ML-r2SCAN+rVV10 predicts that Al3Sc(111) on ZrSi(210) (FeB structure) (remark: this method failed a lab check) has an interfacial work of separation of 2.40 J/m2.
ML-r2SCAN gives InNiSr in P$\bar{6}$2m, #189 a free-carrier plasma frequency of 3.57 eV.
ML-r2SCAN predicts that Y$_{2}$Ge$_{2}$O$_{7}$ in Fd$\bar{3}$m, #227 has a r2SCAN high-frequency relative permittivity of 4.03.
ML-r2SCAN gives the (101) face of BiAlNi$_{2}$Ti$_{2}$ in I$\bar{4}$2d, #122 a specific surface energy of 1.79 J/m2.
ML-r2SCANh predicts that Ti$_{2}$CaO$_{5}$ in Pmmn, #59 has a predicted electronic band gap of 4.55 eV.
ML-r2SCAN+rVV10 with HSE06 band edges gives rhombohedral NaRhO$_{2}$(0001) with an orthorhombic GdAlO$_{3}$(001) overlayer (remark: 4f levels left out) a valence band offset ΔE$_{v}$ (positive if lower in NaRhO$_{2}$) of -3.54 eV.
ML-r2SCAN+rVV10 gives the orthorhombic perovskite-structured LaScO$_{3}$(100)/CuZn(110) interface (remark: this method failed a lab check) an interfacial work of separation of 1.12 J/m2.
ML-RPBE predicts that the (11$\bar{2}$2) face of Ga$_{3}$Fe$_{5}$O in P6$_{3}$/mcm, #193 has an E$_{ads}$(H) from RPBE of -0.48 eV.